Estimated by a model fitted to DFT

formula  case  theory  migration barrier [eV]
3C-SiC  Si-vacancy-assisted migration of Si-site As, q = -2  estimated DFT-r2SCAN  3.34